Rough figures, taken from calculations and perturbed at random

formula, space group, system, method, remark, "E_bind (F_{O} (q = +1) + S_{O} (q = 0) ⇌ (F_{O}–S_{O}) (q = +1), energy released on pairing) [eV]"
monoclinic HfO2, P21/c, F on O's site next to S on O's site, approximate HSE, a level of F_O–S_O may be missing, 0.59